ML estimates for possibly hypothetical materials (not simulated directly):

Calculations on SrAg4Sb2 [R-3m, #166] with ML-DFT (r2SCAN) yield a lowest plasmon frequency of 10.8 eV.
Calculations on Ca3Cu18Si2Ge4 [Cm] with ML-DFT (r2SCAN) yield a lowest plasmon frequency of 14.3 eV.